Estimates, from a fitted model

Columns: ML-estimated hardness [GPa]; ML-estimated thermal conductivity [W/mK]
Ga₂Mg₂Yb | 3.41 32
Ti₀.₈₂Ta₀.₁Zn₀.₀₁₀₈Al₁.₀₆₉₂ | 4.34 25
FeH5C5 | 2.51 3.3
Ti₀.₂V₀.₈C | 35.1 29
AlCl₃₂LiNa₁₀Sc₆ | 1.11 1.2
TiCrH6N3ClO3 | 2.36 2.1
Ga₄Ti | 3.47 30
Ti0.1Ta0.9C | 30.2 36
Ca3Au2P10 | 4.54 2.8
EuSe4 | 1.34 1.2
Cu₃W | 4.22 27
Zr₀.₉Y₀.₁O₁.₉₂₆ (Fm3̄m) | 15.4 2.9
B₂CoGeNi₄ | 9.2 16
Ca3NdSbMo3O13 | 5.9 1.8
MgNiTb | 3.58 17
Cu₃Re₇ | 6.3 41